Estimates for ideal, clean interfaces

MgBr2(0001) (P-3m1)/ZnGeN2(100) (Pna21) interface by ML-r2SCAN+rVV10 => work of separation 0.32 J/m²
P63/mmc Mg(0001) on P63/mmc RhTe(10-11) by ML-r2SCAN+rVV10 => work of separation 1.95 J/m²
HgPo(110) (Fm-3m)/Cu2ZnSiTe4(001) (I-42m) interface by ML-r2SCAN+rVV10 (remark: this method failed a lab check: work of separation) => work of separation 0.7 J/m²
Cmcm NiB(010) on Pnma Ir2Si(001) by ML-r2SCAN+rVV10 => work of separation 3.19 J/m²
Cr(110) (Im-3m)/TlSbTe2(0001) (R-3m) interface by ML-r2SCAN+rVV10 (remark: this method failed a lab check: work of separation) => work of separation 1.26 J/m²
ZrRu(111) (Pm-3m)/GaGeTe(0001) (R-3m) interface by ML-r2SCAN+rVV10 (remark: this method failed a lab check: work of separation) => work of separation 1.94 J/m²
Ag(100) (Fm-3m)/TlInSe2(211) (I4/mcm) interface by ML-r2SCAN+rVV10 (remark: this method failed a lab check: work of separation) => work of separation 0.94 J/m²
RbLuO2(0001) (R-3m)/RbDyO2(10-14) (R-3m) interface by ML-r2SCAN+rVV10 => work of separation 0.31 J/m²
P4/nmm Ta2Se(001) on Pnma CaTiO3(010) by ML-r2SCAN+rVV10 (remark: this method failed a lab check: work of separation) => work of separation 0.44 J/m²
I4/mmm Rb2CaH4(001) on Pnma BiF3(010) by ML-r2SCAN+rVV10 => work of separation 0.29 J/m²
Ca4P2O(001) (I4/mmm)/BaSi2O5(100) (Pnma) interface by ML-r2SCAN+rVV10 => work of separation 0.92 J/m²
Rh(100) (Fm-3m)/TiSb2(110) (I4/mcm) interface by ML-r2SCAN+rVV10 => work of separation 3.91 J/m²